Machine-learning estimates, not calculations

P6/mmm TaB2(10-12) on I4/mmm La2O2Te(103) by ML-predicted r2SCAN+rVV10 (remark: this method failed a lab check: work of separation) → work per unit area to separate the interface into two free surfaces 1.6 J/m2
P6/mmm AlB2(0001) on Fm-3m Rb2S(110) by ML-predicted r2SCAN+rVV10 (remark: this method failed a lab check: work of separation) → work per unit area to separate the interface into two free surfaces 0.9 J/m2
Pb(111) on ScN(001) (rock salt structure) by ML-predicted r2SCAN+rVV10 (remark: this method failed its lab check) → reversible work per unit area to separate the interface into two free surfaces 0.6 J/m2
As$_{2}$Te$_{3}$(201) on CuGaTe$_{2}$(110) by ML-predicted r2SCAN+rVV10 → work per unit area to separate the interface into two free surfaces 0.3 J/m2
Ag(110) on ThOSe(001) by ML-predicted r2SCAN+rVV10 (remark: this method failed a lab check: work of separation) → work per unit area to separate the interface into two free surfaces 0.9 J/m2
Fe$_{3}$C(010) on Bi$_{2}$Te$_{3}$(0001) by ML-predicted r2SCAN+rVV10 (remark: this method failed a lab check: work of separation) → work per unit area to separate the interface into two free surfaces 1.9 J/m2
Cu$_{3}$Au(100) on ZnGa$_{2}$O$_{4}$(100) by ML-predicted r2SCAN+rVV10 (remark: this method failed a lab check: work of separation) → work per unit area to separate the interface into two free surfaces 1.9 J/m2
MgAl$_{2}$Se$_{4}$(0001) on Ba$_{2}$NF(0001) by ML-predicted r2SCAN+rVV10 → work per unit area to separate the interface into two free surfaces 0.4 J/m2
Ce(111)/N-terminated ε-TaN-type TaN(11$\bar{2}$1) interface by ML-predicted r2SCAN+rVV10 (remark: this method has passed no lab check, and failed one on pairs that react) → reversible work per unit area to separate the interface into two free surfaces 3.7 J/m2
Cr(100) on BiOI(001) by ML-predicted r2SCAN+rVV10 (remark: this method failed a lab check: work of separation) → work per unit area to separate the interface into two free surfaces 0.5 J/m2
ZrB$_{2}$(0001) on PbI$_{2}$(0001) by ML-predicted r2SCAN+rVV10 (remark: this method failed a lab check: work of separation) → work per unit area to separate the interface into two free surfaces 1.2 J/m2
Al(110) on NbIr(110) by ML-predicted r2SCAN+rVV10 → work per unit area to separate the interface into two free surfaces 3.9 J/m2
TaON(11$\bar{1}$) on MnTe(10$\bar{1}$0) by ML-predicted r2SCAN+rVV10 → work per unit area to separate the interface into two free surfaces 0.4 J/m2
BaPd(111) on V$_{2}$AlC(0001) by ML-predicted r2SCAN+rVV10 → work per unit area to separate the interface into two free surfaces 2.4 J/m2
Sn(100) on Sr-ended SrHfO3(101) (orthorhombic perovskite structure) by ML-predicted r2SCAN+rVV10 (remark: this method failed a lab check: a work of adhesion's change between two substrates) → reversible work per unit area to separate the interface into two free surfaces 0.8 J/m2
P21/m TaSe3(001) on P63/mmc SrIn2P2(0001) by ML-predicted r2SCAN+rVV10 (remark: this method failed a lab check: work of separation) → work per unit area to separate the interface into two free surfaces 1.1 J/m2